Estimates, from a fitted model

fwiw the ML-estimated Debye temperature θ_D of Sr0.85Ca0.15Co2Si2 is 325 K

fwiw the ML-estimated Debye temperature θ_D of Tb10Al3Cu is 182 K

fwiw the ML-estimated Debye temperature θ_D of ScPd2Sb is 245 K

fwiw the ML-estimated Debye temperature θ_D of Pt1.7Bi0.3Cr [I4/mcm] is 171 K

fwiw the ML-estimated Debye temperature θ_D of LaAl2FePS4 is 304 K

fwiw the ML-estimated Debye temperature θ_D of Y2AlPt6 is 267 K

fwiw the ML-estimated Debye temperature θ_D of Sr3BeGe3P5 is 340 K

fwiw the ML-estimated Debye temperature θ_D of Cu0.4Y0.6S is 272 K

fwiw the ML-estimated Debye temperature θ_D of NbSnO2 [P63/mmc, no. 194] is 316 K